# Approximate values from a learned model for materials that may not exist (not simulated directly)

When a-Ba-Hf-Sr-O (cation ratio Ba:Hf:Sr = 84:9:7) is calculated with ML-r2SCAN+rVV10 (remark: a learned potential made the glass), the Young's modulus is 40.9 GPa.
When a-Si0.052B0.854N0.094:H (4 at.% H, 2.386 g/cm3) is calculated with ML-r2SCAN+rVV10 (remark: a learned potential made the glass), the Young's modulus is 307 GPa.
We ran ML-r2SCAN+rVV10 on amorphous lanthanum lead titanium oxide (La0.52Pb0.24Ti0.24O1.5) (remark: a learned potential made the glass) and found that its Young's modulus is 64 GPa.
When amorphous tantalum zirconium lanthanum oxide (Ta0.49Zr0.26La0.25O2.12) is calculated with ML-r2SCAN+rVV10 (remark: a learned potential made the glass), the Young's modulus is 99 GPa.